Estimates, from a fitted model

# ML-estimated lattice constant a [Å]; ML-estimated melting temperature T_m [K]
LiGePdPt (F-43m) | 6.171 1343
FeH$_7$Se$_3$NO$_6$ (P6$_3$) | 8.60 557
SSb$_2$Tb (P4/nmm) | 4.178 1472
Er3Fe5O12 (Ia-3d) | 12.29 1902
OsPV (P-62m) | 6.41 1926
Ba$_4$Ca$_3$Si$_4$ (I$\bar{4}$3m) | 7.43 1395
GaRbSe$_2$ (I4/mcm) | 9.02 1057
HoMnSbO (P4/nmm) | 4.076 1670